Hf4Mg3Nb6Ni2O20 (space group Fdd2) by ML-DFT (r2SCAN) => high-frequency dielectric constant ε∞ 7.12
Al3Ga5B2As10 (space group I4mm) by ML-hybrid DFT (HSE06) => high-frequency dielectric constant ε∞ 9.8
Zn2FeH2O2F5 (space group P-1) by ML-r2SCAN+rVV10 and HSE06 => high-frequency dielectric constant ε∞ 2.58
Ba7Cd2Ca4Hf4O21 (space group Cm) by ML-DFT (r2SCAN) => electronic contribution to the dielectric constant from r2SCAN 4.02
Ca5Si3O11 (space group P-1) by ML-hybrid DFT (HSE06) => high-frequency dielectric constant ε∞ 2.78
GdVO4 (space group P-1) by ML-DFT (r2SCAN) => electronic contribution to the dielectric constant from r2SCAN 4.27
Li4Pa3BrO12 (space group C2/c) by ML-HSE06, on the structure from r2SCAN => HSE06 electronic dielectric constant 4.09
BaAs2F12 (space group C2) by ML-r2SCAN and r2SCAN+rVV10 => high-frequency dielectric constant ε∞ 2.00
CsFe(MoO4)2 (space group P-3m1) by ML-hybrid DFT (HSE06) => high-frequency dielectric constant ε∞ 3.17
Ba2Sn5Si3O18 (space group P-6) by ML-hybrid DFT (HSE06) => high-frequency dielectric constant ε∞ 3.12
BaSeO3 (space group P21/m) by ML-HSE06, on the structure from r2SCAN+rVV10 => HSE06 electronic dielectric constant 3.22
ErCuW2O8 (space group P-1) by ML-DFT (r2SCAN) => electronic contribution to the dielectric constant from r2SCAN 5.19
Mg2ScNbN4 (space group P1) by ML-hybrid DFT (HSE06) => high-frequency dielectric constant ε∞ 7.11
Li4Al12InAs2H9O31 (space group P213) by ML-hybrid DFT (HSE06) => high-frequency dielectric constant ε∞ 2.88
SbSeBr (space group Cmme) by ML-hybrid DFT (HSE06) => high-frequency dielectric constant ε∞ 8.6
TiNbSbO6 (space group P-1) by ML-hybrid DFT (HSE06) => high-frequency dielectric constant ε∞ 5.35
Ba9Sb2Te6 (space group P-31m) by ML-hybrid DFT (HSE06) => high-frequency dielectric constant ε∞ 6.03
LiLa3O5 (space group Pna21) by ML-DFT (r2SCAN) => electronic contribution to the dielectric constant from r2SCAN 4.29
CuAlTeSe (space group Cc) by ML-DFT (r2SCAN) => electronic contribution to the dielectric constant from r2SCAN 7.88
pekovite (SrSi2B2O8) by ML-DFT (r2SCAN) => high-frequency dielectric constant ε∞ 2.68
Cs2GeF4 (space group P21/m) by ML-r2SCAN+U and HSE06 => high-frequency dielectric constant ε∞ 2.30
Ca2PdO4 (space group Pbam) by ML-r2SCAN0 => high-frequency dielectric constant ε∞ 4.76
NaLiCaMg4As4 (space group P21) by ML-r2SCANh => high-frequency dielectric constant ε∞ 7.18
Ca2Pm2O5 (space group Ima2) by ML-DFT (r2SCAN) => high-frequency dielectric constant ε∞ 3.72